# Predictions of a model fitted to DFT for possibly hypothetical materials (not simulated directly)

1. Y3CuFe5 in Pbam: ML-DFT (r2SCAN) formation energy 0.01 eV per atom
2. Li4V2O7 in P-1: ML-DFT (r2SCAN) static dielectric constant 8.5
3. RuIrGaGe in F-43m: ML-DFT (r2SCAN) plasma frequency 4.33 eV
4. AgHg2AlSe4 in Pmn21, (110) surface: ML-r2SCAN+rVV10 ionization energy 5.77 eV
5. Th3MnN3 in P63/m: ML-DFT (r2SCAN) plasma frequency 2.02 eV
6. amorphous Sn15.8Mg10.2Si6Y5.6O62.3: ML-r2SCAN+rVV10 (remark: a learned potential made the glass) Young's modulus 116 GPa
7. Ca2(O2)Cl2 in C2/m, (001) surface, from the bulk band edges: ML-hybrid DFT (HSE06) ionization energy 8.28 eV
8. In0.3125Ga0.6875As0.125Sb0.875/GaSb heterojunction on a (001) InAs substrate: ML-HSE06 + SOC (remark: this method failed a lab check) electron barrier from the first layer into the second 0.26 eV